Read every value below as a machine-learned estimate of what the stated method would give, not as a calculation or measurement. Some random noise has been added.

In this work, the association energy for neutral defects (positive means attraction) for Cr_{i}–Pd_{Ge} in α-quartz GeO2 (P3121) at the ML-estimated DFT-HSE06 level is 7.73 eV.
Question: For a vacancy of As next to Hf on B's site in cubic BAs (F-43m), what is the binding energy (positive if they attract) (between neutral defects) in ML-estimated DFT-HSE06? Answer: about 3.81 eV.
Using ML-estimated DFT-HSE06, we find that the association energy (neutral defects, > 0 is attractive) for an oxygen vacancy complexed with titanium at the yttrium position in cubic Y2O3 is 0.3 eV.
The entry for interstitial Li next to interstitial Ru in ZnTe (F-43m) records the ML-estimated DFT-HSE06 association energy (energy cost of separating the pair) for neutral defects as 0.7 eV.
[ML-estimated DFT-HSE06] The pairing energy for neutral pair from neutral constituents (positive = bound) for a rhenium–chromium defect pair (Re_Cu–Cr_Cu) in cuprite dicopper oxide is 3.0 eV.
The value we adopt for the ML-estimated DFT-HSE06 binding energy (positive if they attract) (between neutral defects) of silver replacing titanium paired with nickel in an interstitial position in rutile titanium dioxide (P4$_{2}$/mnm) is 3.9 eV.
If ML-estimated DFT-HSE06 is used for Si(S)-Ag(i) in 2H-molybdenum(IV) sulfide (P63/mmc, #194), the resulting binding energy (positive if they attract) (between neutral defects) is 1.1 eV.
Modelling a complex of a substitutional chromium impurity at the titanium site and a substitutional carbon impurity at the oxygen site in anatase titanium(IV) oxide with ML-estimated DFT-HSE06, one finds that the E_b (neutral pair from neutral constituents, positive = bound) is 1.86 eV.
Note that the ML-estimated DFT-HSE06 binding energy (positive if they attract) (between neutral defects) for vanadium on Mg's site next to interstitial Ti in MgO (Fm-3m) is 4.53 eV.
In the ML-estimated DFT-HSE06 description of a C–Fe defect pair (C_B–Fe_i) in h-BN (P63/mmc, no. 194), the binding energy (positive if they attract) (between neutral defects) is about 1.90 eV.
Turning to Na on Y's site next to interstitial Sc in cubic Y2O3 (Ia-3), the ML-estimated DFT-HSE06 pair binding energy (> 0 is attractive) for neutral defects amounts to 7.9 eV.
Estimated E_b (positive = bound) for neutral pair from neutral constituents for Ru on In's site next to interstitial Al in bixbyite In2O3 (Ia-3) (ML-estimated DFT-HSE06): about 0.5 eV.
For the Cr_Mg-F_i complex in cubic MgO (Fm-3m, #225), the ML-estimated DFT-HSE06 binding energy (positive if they attract) (between neutral defects) is 5.2 eV.
The value we adopt for the ML-estimated DFT-HSE06 binding energy (neutral pair from neutral constituents, > 0 is attractive) of a defect pair of Pt at the Ti position and a missing Ti atom in rutile (titania) is 0.5 eV.
